| formula | space group | theory | plasma frequency ωp [eV] |
|---|---|---|---|
| Pt2Ni8Ge | C2/m | ML-DFT-r2SCAN | 4.1 |
| Zn3HgCs2F12 | R-3m | ML-DFT-r2SCAN | 1.1 |
| ScTiWC3 | P3m1 | ML-DFT-r2SCAN | 3.8 |
| LaSiGe | P6_3mc | ML-DFT-r2SCAN | 4.7 |
| PrMn4Al8 | I4/mmm | ML-DFT-r2SCAN | 2.6 |
| ZnCa3Sb3 | C2/m | ML-DFT-r2SCAN | 1.0 |
| Sr2Ir4GeP3 | P-4m2 | ML-DFT-r2SCAN | 3.7 |
| Ag14InSc5Ge2Sb4 | P3m1 | ML-DFT-r2SCAN | 1.9 |
| ordered HfGa1.5Al1.5 | P-4m2 | ML-DFT-r2SCAN | 4.9 |
| InNb2Ti2 | C2/m | ML-DFT-r2SCAN | 2.7 |
| ScSi6Ga4 | Fm-3m | ML-DFT-r2SCAN | 3.9 |
| FeIr4Al5 | P4/mmm | ML-DFT-r2SCAN | 3.8 |
| Bi2Ga2Zr5 | P-62m | ML-DFT-r2SCAN | 2.2 |
| La3Y4Co7Cu2Si6 | Cmcm | ML-DFT-r2SCAN | 1.8 |
| Rh8Pt4Zn9CaBa2 | P-6m2 | ML-DFT-r2SCAN | 3.1 |
| LaTiRh | P4/nmm | ML-DFT-r2SCAN | 4.1 |